Predictions of a model fitted to DFT for real and hypothetical materials (not simulated directly)

Compound	Method	Remark	Young's modulus [GPa]
non-crystalline HfScAlON (24.8 at.% Hf, 12 at.% Sc, 3.2 at.% Al, 35.4 at.% O and 24.6 at.% N)	ML-r²SCAN+rVV10	a learned potential made the glass	157